Estimated by a model fitted to DFT

## Pm$\bar{3}$m NdHg(110)/R$\bar{3}$m SmSI(0001) interface
ML-estimated r2SCAN+rVV10 results
remark: this method failed a lab check: work of separation
ideal work of separation: 0.66 J/m²

## P6/mmm ZrB$_{2}$(10$\bar{1}$1)/P2$_{1}$3 FeSi(110) interface
ML-estimated r2SCAN+rVV10 results
remark: this method failed a lab check: work of separation
ideal work of separation: 3.48 J/m²

## P-62m Pt2Ge(10-10) on Pm-3m AuZn(110)
ML-estimated r2SCAN+rVV10 results
ideal work of separation: 2.72 J/m²

## Im$\bar{3}$m Nb(110)/F$\bar{4}$3m ZnTe(100) interface
ML-estimated r2SCAN+rVV10 results
remark: this method failed a lab check: work of separation
ideal work of separation: 1.84 J/m²